Every entry in this file is a machine-learned estimate of what the listed functional would return, not a calculated or measured result. Some random noise has been added.

Property: binding energy of the added interstitial; system: interstitial Nb trapped by a monovacancy with four Bi substituted in its first shell in germanium (remark: all defects neutral); ML-predicted HSE06 value: 0.87 eV.
Note on the B_Si substitutional defect sitting between the amorphous TiO2 film and the Si(001) surface (remark: an idealized interface; a learned potential made the glass): bulk-to-interface segregation energy with ML-predicted r2SCAN is -0.61 eV.
According to ML-predicted HSE06, the binding energy (neutral pair relative to its separate neutral parts, positive if bound) for bulk hexagonal BN containing interstitial Hf and the Se-on-N substitution as nearest neighbours equals about 0.85 eV.
The pair binding energy obtained with ML-predicted HSE06 for orthorhombic Si2N2O with an extra F atom between lattice sites sitting right next to a single Cu atom replacing Si (remark: all defects neutral) is 2.0 eV.
As for W(110) on N-ended TaN(11-21) (ε-TaN structure) with 9.3e14 Cr atoms per square centimetre where the two meet (remark: this method has passed no lab check, and failed one on pairs that react), the film-substrate work of separation (including relaxation, with the impurity remaining on the surface where it is more stable) with ML-predicted r2SCAN+rVV10 comes out at about 4.9 J/m2.
The ML-predicted r2SCAN prediction for the impurity-modified work of separation of a film of Os(0001) on B-ended aluminium diboride-type TiB2(0001) with C at 2/3 monolayer coverage at the interface (remark: not checked against measurements) is 3.3 J/m².
Q: What is the ML-predicted r2SCAN energy of segregation (dopant at the optimal interface site minus dopant in the semiconductor) for Bi on the Si sublattice at the Si(110) face beneath a layer of Ir2Si (remark: an idealized interface)? A: about -1.18 eV.
The ML-predicted r2SCAN result for the best-site segregation energy of an interstitial Al atom at an interface site in the Au (fcc)/Si(111) stack (remark: an idealized interface) is -3.7 eV.
This section concerns the Ti_i defect at the amorphous La0.9Ga0.1O1.5/SiGe(001) interface (remark: an idealized interface; a learned potential made the glass), whose minimum segregation energy (interface minus semiconductor interior, at the most favourable site) in ML-predicted r2SCAN is -4.67 eV.
The ML-predicted HSE06 prediction for the pair dissociation energy (energy needed to split the neutral pair into isolated neutral defects) of an extra Fe atom between lattice sites trapped at the Al vacancy in zinc-blende AlAs is about 4.5 eV.
Q: What is the ML-predicted r2SCAN bulk-to-interface transfer energy (dopant energy at the best interface site minus that in the semiconductor) for the Ru2Si (Co2Si type)/SiGe(110) interface with Bi occupying one Si site (remark: an idealized interface)? A: -1.4 eV.
The ML-predicted HSE06 functional places the pair dissociation energy (energy needed to split the neutral pair into isolated neutral defects) for the first-neighbour pair formed by Se at a site normally held by O and a single Nb interstitial in SnO2 (P42/mnm) at 0.3 eV.
The pairing energy (isolated neutral defects minus neutral pair, positive if bound) obtained with ML-predicted HSE06 for one Ta atom in place of a host Sn atom immediately neighbouring Cr on the Sn sublattice in SnO (P4/nmm) is about 0.2 eV.
If you need the relaxed separation work (lower of the values for leaving the impurity on the film or on the substrate) for an overlayer of Au(111) on rock salt-type NaF(001) with Cl at an areal density of 12.4 nm^-2 at the buried interface (remark: this method failed a lab check: a work of adhesion's change between two substrates), ML-predicted r2SCAN+rVV10 gives 0.4 J/m².
